Machine-learning estimates, not calculations

{"formula": "Fm-3m Ag(110) on Cmcm ZrGe2(021)", "xc": "ML-r2SCAN+rVV10", "interfacial work of separation [J/m²]": 1.82}
{"formula": "F-43m AgI(110)/F-43m BAs(110) interface", "xc": "ML-r2SCAN+rVV10", "interfacial work of separation [J/m²]": 0.58}
{"formula": "P63/mmc Cr2AlC(0001) on P63/mmc ZrNi3(10-10)", "xc": "ML-r2SCAN+rVV10", "interfacial work of separation [J/m²]": 5.07}
{"formula": "P42/mnm IrO2(100) on Cc Cu2SnS3(010)", "xc": "ML-r2SCAN+rVV10", "remark": "this method failed a lab check: work of separation", "interfacial work of separation [J/m²]": 1.55}
{"formula": "P4/mmm TiAl(101)/P6/mmm CoSn(20-21) interface", "xc": "ML-r2SCAN+rVV10", "interfacial work of separation [J/m²]": 3.18}
{"formula": "In(101) on BeAl2O4(101) (olivine structure)", "xc": "ML-r2SCAN+rVV10", "remark": "this method failed a lab check: a work of adhesion's change between two substrates", "interfacial work of separation [J/m²]": 0.71}
{"formula": "Fm-3m Ca(100)/P6_3/mmc TaS2(0001) interface", "xc": "ML-r2SCAN+rVV10", "interfacial work of separation [J/m²]": 2.54}
{"formula": "P6/mmm NdGa2(0001)/Fd-3m LaPt2(111) interface", "xc": "ML-r2SCAN+rVV10", "interfacial work of separation [J/m²]": 2.67}
{"formula": "Au(111) on LaScO3(100) (orthorhombic perovskite structure)", "xc": "ML-r2SCAN+rVV10", "remark": "this method failed a lab check: a work of adhesion's change between two substrates", "interfacial work of separation [J/m²]": 0.93}
{"formula": "Fm-3m HfC(100)/I-42d CuPN2(101) interface", "xc": "ML-r2SCAN+rVV10", "remark": "this method failed a lab check: work of separation", "interfacial work of separation [J/m²]": 2.37}
{"formula": "V(110) on LaB6(111)", "xc": "ML-r2SCAN+rVV10", "remark": "this method has passed no lab check, and failed one on pairs that react", "interfacial work of separation [J/m²]": 3.64}
{"formula": "P4/mmm NbIr(110)/P6_3/mmc Zn(0001) interface", "xc": "ML-r2SCAN+rVV10", "interfacial work of separation [J/m²]": 3.02}